Estimated by a model fitted to DFT

At the ML-predicted HSE06 level, the Cu_Hf-Mo_Hf complex in monoclinic HfO2 [P21/c] (remark: shallow levels aren't counted) shows a +2/+1 level, VBM-referenced of 0.51 eV.

According to ML-predicted HSE06, the first-neighbour pair formed by Sn substituting for Ge and the F_O substitutional defect in rutile GeO2 has a neutral complex dissociation energy of -0.04 eV.

At the surrogate HSE06 level, Hf on the Al site next to a Cl interstitial in α-Al2O3 shows a E_B (neutral) of 3.69 eV.

At the surrogate HSE06 level, Zn on Al's site next to interstitial K in wurtzite AlN shows a charge-neutral pair binding energy of 5.56 eV.

At the surrogate HSE06 level, Hf on Ga's site next to Mn on Ga's site in wurtzite GaN (remark: shallow levels aren't counted) shows a thermodynamic +1/0 level above the valence band of 1.2 eV.

At the estimated HSE06 level, Be on Zn's site next to a vacancy of Zn in InGaZnO4 [P2/m] (an ordered alloy) shows a pair binding energy (Be_Zn(0) + v_Zn(-2) → Be_Zn–v_Zn(-2)) of 0.17 eV.

At the surrogate HSE06 level, the first-neighbour pair formed by Sb on the Si sublattice and one Sb atom in place of a host Si atom in α-quartz SiO2 [P3221] (remark: shallow levels aren't counted) shows a +2/0 level relative to the VBM of 3.35 eV.

According to ML-HSE06, Ag substituting for Zr next to Sb replacing a Hf atom in Hf0.5Zr0.5O2 in hafnia's polar orthorhombic form, with Hf and Zr in alternate (001) planes has a binding energy with pair and constituents neutral of 3.79 eV.

At the surrogate HSE06 level, the first-neighbour pair formed by one Li atom in place of a host Mo atom and interstitial Fe in 2H-MoS2 [P63/mmc] shows a binding energy (positive if they attract) (Li_Mo(-1) + Fe_i(+1) → Li_Mo–Fe_i(0)) of 2.3 eV.

At the ML-estimated HSE06 level, Ga on the Be sublattice and the H_i defect on neighbouring sites in wurtzite BeO (remark: shallow levels aren't counted) shows a E(+2/0) − E_VBM of 4.09 eV.

According to surrogate r2SCAN, migration of interstitial C in CdTe [F-43m] (zinc-blende, charge +4) has a migration energy of 1.2 eV.

At the ML-HSE06 level, Ge on Si's site next to a vacancy of C in 3C-SiC [F-43m] shows a binding energy, neutral complex from neutral partners of 0.45 eV.

According to surrogate HSE06, K_int, q = +1 in cuprite Cu2O has a migration barrier of 0.22 eV.

According to surrogate r2SCAN, migration of interstitial Ti in Si3N4 [P63/m] (β-phase, charge +4) has a migration barrier of 0.62 eV.

At the surrogate HSE06 level, a single F interstitial with one P atom in place of a host Si atom as its nearest neighbour in HfSiO4 [I41/amd] (remark: shallow levels aren't counted) shows a ε(+2/+1) − E_V of 0.21 eV.

According to ML-HSE06, P on Ge's site next to interstitial Co in diamond-cubic Ge [Fd-3m] (remark: shallow levels aren't counted) has a E(+2/0) − E_VBM of 0.62 eV.